# Predictions of a model fitted to DFT for known or invented materials (not calculations)

ML-r2SCAN run on O6Sc3Tm (Pnma) finished: low-frequency dielectric constant = 22.7
ML-r2SCAN and r2SCAN+rVV10 run on K3LaP2S8 (R-3m) finished: low-frequency dielectric constant = 8.6
ML-r2SCAN+U+rVV10 and HSE06 run on F6IPo6W (C2/c) finished: low-frequency dielectric constant = 16.3
ML-r2SCANh run on Be3MgSe4 (I-42m) finished: low-frequency dielectric constant = 7.5
ML-r2SCAN run on C2CaGa2 (P-3m1) finished: low-frequency dielectric constant = 20.0
ML-r2SCAN run on Br3Li9N2 (R-3c) finished: low-frequency dielectric constant = 10.1
ML-HSE06 run on LaO6Sc3 (P2_1/c) finished: low-frequency dielectric constant = 29.2
ML-HSE06 run on π-BGdO3 (C2/c) finished: low-frequency dielectric constant = 12.3
ML-r2SCAN run on La3Y2Ag5Te5O5 (C2/c) finished: low-frequency dielectric constant = 22.3
ML-r2SCAN run on Ge7N10Ra (Pc) finished: low-frequency dielectric constant = 14.1
ML-r2SCAN and r2SCAN+rVV10 run on La2CdS4 (Pbam) finished: low-frequency dielectric constant = 21.9
ML-r2SCAN0 run on F8O3Ru3 (C2/c) finished: low-frequency dielectric constant = 11.9
ML-r2SCAN run on Ag2S3SiTeZn (Cm) finished: low-frequency dielectric constant = 9.9
ML-r2SCAN run on GePb4Te5 (R-3m) finished: low-frequency dielectric constant = 204
ML-r2SCAN run on MgO4RhY (P-1) finished: low-frequency dielectric constant = 13.0
ML-r2SCAN+U and HSE06 run on CuO7V2Zn (C2) finished: low-frequency dielectric constant = 10.8
ML-r2SCANh run on Al8O7Cl8 (Cmm2) finished: low-frequency dielectric constant = 6.47
ML-r2SCAN run on BiCu4FePbS6 (Pmc2_1) finished: low-frequency dielectric constant = 25.7
ML-r2SCAN and r2SCAN+rVV10 run on Se2TlTm (R-3m) finished: low-frequency dielectric constant = 20.9
ML-r2SCAN+U, with HSE06's ε∞ run on CuO4Tc (P6_3mc) finished: low-frequency dielectric constant = 8.0
ML-r2SCAN and HSE06 run on CaAuF6 (C2/m) finished: low-frequency dielectric constant = 6.6
ML-r2SCAN run on Ba3MgN2O (P4/mmm) finished: low-frequency dielectric constant = 54.8
ML-r2SCAN and HSE06 run on F27In2Sb3SiZn3 (Imma) finished: low-frequency dielectric constant = 9.7
ML-r2SCAN and r2SCAN+rVV10 run on Te4TlYZn2 (I-42m) finished: low-frequency dielectric constant = 19.1